README: all listed values are machine-learned estimates of what the stated method would give and should not be cited as calculations or measurements. Some random noise has been added.

The ML-predicted HSE06 value of the binding energy (positive if they attract) (between neutral defects) for a carbon–fluorine defect pair (Cᵢ–Fᵢ) in tetragonal SnO is 1.3 eV.
The ML-predicted HSE06 result for the pair binding energy for neutral pair from neutral constituents (> 0 is attractive) of interstitial Nb next to interstitial Zr in wurtzite ZnO (P63mc) is -0.5 eV.
The predicted binding energy (positive if they attract) (between neutral defects) for the Re-P pair (ReSi–PGe) in zinc-blende SiGe (F-43m, cubic, alloy in an ordered configuration), using ML-predicted HSE06, is 1.99 eV.
Our ML-predicted r2SCAN estimate of the segregation energy (dopant energy at the best interface site minus that inside the semiconductor) for an interstitial O atom in the interfacial region of Ni3Ge/Si(110) (remark: an idealized interface) is about -0.89 eV.
The work of separation obtained with ML-predicted r2SCAN for CuAu(101) on anti-CdI2-structured Nb2C(01-11) with 7.5 atoms of F per square nanometre where the two meet (remark: not checked against measurements) is about 0.3 J/m^2.
The binding energy Eb (positive means attraction) for neutral defects for Sb on Se's site next to interstitial Ta in zinc-blende ZnSe (F-43m), according to ML-predicted HSE06, is about 2.7 eV.
In ML-predicted r2SCAN+rVV10, the film-substrate work of separation (including relaxation, with the impurity remaining on the surface where it is more stable) associated with the Pd(111)-on-Zr-terminated aluminium diboride-structured ZrB2(0001) interface carrying an amount of B equivalent to 0.67 ML (remark: this method has passed no lab check, and failed one on pairs that react) is 4.93 J/m^2.
Applied to a vacant O site next to a substitutional Ag impurity at the Cu site in cuprite (copper(I) oxide), ML-predicted HSE06 gives the pair binding energy (neutral pair from neutral constituents, positive = bound) as 0.8 eV.
Q: What is the ML-predicted HSE06 E$_b$ for neutral defects (positive means attraction) for Hf on Ge's site next to interstitial Li in diamond-cubic Ge (Fd-3m)? A: 1.0 eV.
This section concerns single-layer WS2 in which a vacant S site has captured an added N atom on top of the layer (remark: all defects neutral), whose pairwise binding energy in ML-predicted HSE06 is 3.7 eV.
ML-predicted HSE06 predicts the complex binding energy for neutral defects (positive = bound) for a nearest-neighbor Te(O)–Hf(i) pair in alpha-Al2O3 to be about 1.00 eV.
